A fitted model's guesses for possibly hypothetical materials (not first-principles results):

[ML-r²SCAN+rVV10 with HSE06 band edges] C15 YNi₂ (100) on a RaSrTi₂O₆ (110) [I4mm] [perovskite (100)] substrate (remark: this method failed a lab check): barrier height ΦBn = 0.07 eV
[ML-r²SCAN+rVV10 with HSE06 band edges] Pm-3m MgPd(100) on I23 Bi12SiO20(100) (remark: this method failed a lab check): barrier height ΦBn = 0.62 eV
[ML-r²SCAN+rVV10 with HSE06 band edges] cubic NiAl (110) on a cubic Lu₂O₃ (100) substrate (remark: this method failed a lab check): barrier height ΦBn = 2.14 eV
[ML-r²SCAN+rVV10 with HSE06 band edges] Pmmn Cu3Ge(100) on I-42d AgGaS2(101) (remark: this method failed a lab check): barrier height ΦBn = 0.94 eV
[ML-r²SCAN+rVV10 with HSE06 band edges] fluorite-type NiSi₂ (110) on a cubic SrS (100) substrate, coincidence cell 2 (remark: this method failed a lab check): barrier height ΦBn = 1.69 eV
[ML-r²SCAN+rVV10 with HSE06 band edges] P63/mmc Mg(10-10) on Pna21 ZnGeN2(010) (remark: this method failed a lab check): barrier height ΦBn = 1.27 eV
[ML-r²SCAN+rVV10 with HSE06 band edges] P42/mnm RuO2(110) on Fm-3m MgO(100) (remark: this method failed a lab check): barrier height ΦBn = 4.75 eV
[ML-r²SCAN+rVV10 with HSE06 band edges] Fd-3m YRh2(100) on Fm-3m MgO(100) (remark: this method failed a lab check): barrier height ΦBn = 2.83 eV
[ML-r²SCAN+rVV10 with HSE06 band edges] R-3m PtCoO2(0001) on R3m GeTe(11-20) (remark: this method failed a lab check): barrier height ΦBn = 0.51 eV
[ML-r²SCAN+rVV10 with HSE06 band edges] Fm-3m TiN(100) on I-42d CuBS2(110) (remark: this method failed a lab check): barrier height ΦBn = 0.77 eV
[ML-r²SCAN+rVV10 with HSE06 band edges] L12 HfIr₃ (111) on a monoclinic HfS₃ (001) substrate (remark: this method failed a lab check): barrier height ΦBn = 0.15 eV
[ML-r²SCAN+rVV10 with HSE06 band edges] hexagonal Ti (0001) on a trigonal SiO₂ (011̄1) substrate (remark: this method failed a lab check): barrier height ΦBn = 2.35 eV
[ML-r²SCAN+rVV10 with HSE06 band edges] fcc Co (110) on a chalcopyrite AgAlTe₂ (110) substrate (remark: this method failed a lab check): barrier height ΦBn = 1.00 eV
[ML-r²SCAN+rVV10 with HSE06 band edges] hexagonal TaS₂ (0001) on an orthorhombic In₄Te₃ (010) substrate (remark: this method failed a lab check): barrier height ΦBn = 0.56 eV
[ML-r²SCAN+rVV10 with HSE06 band edges] I41md NbP(001) on Pnma Cd2GeAs4(001), fit 2 (remark: this method failed a lab check): barrier height ΦBn = 0.68 eV
[ML-r²SCAN+rVV10 with HSE06 band edges] cubic Mo₃Ge (100) on an orthorhombic Rb₂S₃ (010) substrate (remark: this method failed a lab check): barrier height ΦBn = 0.81 eV
[ML-r²SCAN+rVV10 with HSE06 band edges] orthorhombic CoGe₂ (111) on a cubic SiGe (110) substrate (remark: this method failed a lab check): barrier height ΦBn = 0.77 eV
[ML-r²SCAN+rVV10 with HSE06 band edges] L12 NbRh₃ (100) on a cubic Lu₂O₃ (110) substrate (remark: this method failed a lab check): barrier height ΦBn = 1.73 eV
[ML-r²SCAN+rVV10 with HSE06 band edges] orthorhombic Ir₂Si (001) on an orthorhombic RuAs₂ (101) substrate (remark: this method failed a lab check): barrier height ΦBn = 0.43 eV
[ML-r²SCAN+rVV10 with HSE06 band edges] orthorhombic YGe (001) on a cubic MgSe (100) substrate (remark: this method failed a lab check): barrier height ΦBn = 0.45 eV
[ML-r²SCAN+rVV10 with HSE06 band edges] Fd-3m LaNi2(111) on P-3m1 CaMg2Bi2(10-11) (remark: this method failed a lab check): barrier height ΦBn = 0.37 eV
[ML-r²SCAN+rVV10 with HSE06 band edges] tetragonal TiSb₂ (110) on a cubic MgSe (100) substrate (remark: this method failed a lab check): barrier height ΦBn = 1.03 eV
[ML-r²SCAN+rVV10 with HSE06 band edges] fcc Al (110) on a cubic CaSe (100) substrate (remark: this method failed a lab check): barrier height ΦBn = 0.85 eV
[ML-r²SCAN+rVV10 with HSE06 band edges] delafossite PtCoO₂ (112̄0) on a rhombohedral Bi₂Te₃ (0001) substrate (remark: this method failed a lab check): barrier height ΦBn = -0.64 eV
[ML-r²SCAN+rVV10 with HSE06 band edges] hexagonal Hf (101̄1) on a cubic Bi₂Sn₂O₇ (110) substrate (remark: this method failed a lab check): barrier height ΦBn = 0.56 eV
[ML-r²SCAN+rVV10 with HSE06 band edges] cubic SrTl (110) on a tetragonal BaTe₃ (001) substrate (remark: this method failed a lab check): barrier height ΦBn = 0.30 eV
[ML-r²SCAN+rVV10 with HSE06 band edges] tetragonal TaAs (001) on a trigonal ZrSe₂ (0001) substrate (remark: this method failed a lab check): barrier height ΦBn = 0.13 eV
[ML-r²SCAN+rVV10 with HSE06 band edges] tetragonal TaP (001) on a tetragonal Cu₂ZnGeS₄ (001) substrate (remark: this method failed a lab check): barrier height ΦBn = 0.90 eV
[ML-r²SCAN+rVV10 with HSE06 band edges] Fd-3m ZrW2(110) on Fm-3m CaO(100) (remark: this method failed a lab check): barrier height ΦBn = 1.12 eV
[ML-r²SCAN+rVV10 with HSE06 band edges] B2 YAg (111) on a tetragonal ZnGa₂Se₄ (100) substrate (remark: this method failed a lab check): barrier height ΦBn = 0.78 eV
[ML-r²SCAN+rVV10 with HSE06 band edges] orthorhombic Co₂Si (100) on an orthorhombic Ag₅SbS₄ (010) substrate (remark: this method failed a lab check): barrier height ΦBn = 0.76 eV
[ML-r²SCAN+rVV10 with HSE06 band edges] hexagonal Hf (0001) on a hexagonal YCuO₂ (112̄0) substrate (remark: this method failed a lab check): barrier height ΦBn = 1.34 eV